# Learned estimates of DFT results

| formula | symmetry | case | functional | remark | result |
|---|---|---|---|---|---|
| LiAgGa2Te4 | I-4 | - | ML-HSE06+D3 | - | predicted band gap 2.0 eV |
| Cu₂CdPbSeO₃ | #1 | temperature: 300 K | ML-r2SCAN | - | isotopically pure lattice thermal conductivity 1.7 W m⁻¹ K⁻¹ |
| Li₃PO₄ | #31 | Mg substituting for Li, defect formation energy minimized over growth conditions | ML-r²SCAN with HSE06 band edges | further charges may be stable | ΔH_f (E_F = E_VBM + E_g/2) 0.2 eV |
| ScTiTaO₆ | #102 | - | ML-r2SCAN | - | effective mass of a hole (m*_h) 1.9 m₀ |